Q: What does ML-r2SCAN+U give for Sn2TiO4 (space group Pbca, orthorhombic)?
A: The vibrational free energy (50 K) is 55.7 meV/atom.